Compound  Functional  Remark  Density [g/cc]
Te0.52Ag0.26Se0.22 glass  ML-r²SCAN+rVV10  a learned potential made the glass  6.55
Al0.56Zn0.24In0.2Ox glass  ML-r²SCAN+rVV10  a learned potential made the glass  4.47
Te0.73Si0.11S0.11Ge0.05 glass  ML-r²SCAN+rVV10  a learned potential made the glass  4.93
non-crystalline Cu0.72Si0.28  ML-r2SCAN meta-GGA  a learned potential made the glass  7.25
Ge0.86Si0.09La0.05Ox glass  ML-r²SCAN+rVV10  a learned potential made the glass  3.74
Si0.76Ti0.12P0.12Ox glass  ML-r²SCAN+rVV10  a learned potential made the glass  2.34
amorphous Al63Mg21Sb9La7 oxide  ML-r²SCAN+rVV10  a learned potential made the glass  3.82
SiHfOx glass (Si:Hf = 64:36)  ML-r²SCAN+rVV10  a learned potential made the glass  4.48
silicon lanthanum oxynitride glass (Si0.59La0.41O1.261N0.356)  ML-r²SCAN+rVV10  a learned potential made the glass  4.47
Si0.48Ca0.27Al0.25Ox glass  ML-r²SCAN+rVV10  a learned potential made the glass  2.68
amorphous Ge18Se76Te6  ML-r²SCAN+rVV10  a learned potential made the glass  4.29
amorphous Ba60Zn24Si16  ML-r2SCAN meta-GGA  a learned potential made the glass  4.47
amorphous Nb75As25 oxide  ML-r²SCAN+rVV10  a learned potential made the glass  4.09
In0.51Zn0.28Sn0.12Ge0.09Ox glass  ML-r²SCAN+rVV10  a learned potential made the glass  6.36
amorphous Si94N6 oxide  ML-r²SCAN+rVV10  a learned potential made the glass  2.27
Te0.61Si0.16As0.13Ge0.1 glass  ML-r²SCAN+rVV10  a learned potential made the glass  4.87
Si0.66Na0.24Mg0.1Ox glass  ML-r²SCAN+rVV10  a learned potential made the glass  2.38
non-crystalline Ca0.7Ti0.22B0.08  ML-r2SCAN meta-GGA  a learned potential made the glass  2.05
Te0.58Ge0.16Sb0.16In0.1 glass  ML-r²SCAN+rVV10  a learned potential made the glass  5.72
Zn0.67Ti0.33Ox glass  ML-r²SCAN+rVV10  a learned potential made the glass  5.00
Sn0.59In0.21Zn0.11Ga0.09Ox glass  ML-r²SCAN+rVV10  a learned potential made the glass  6.50
amorphous Fe51Si24Zr19Bi6  ML-r2SCAN meta-GGA  a learned potential made the glass  6.98
silicon zirconium oxynitride glass (Si0.93Zr0.07O0.918N0.721)  ML-r²SCAN+rVV10  a learned potential made the glass  2.89
amorphous Te61Si25Ga14 oxide  ML-r²SCAN+rVV10  a learned potential made the glass  4.74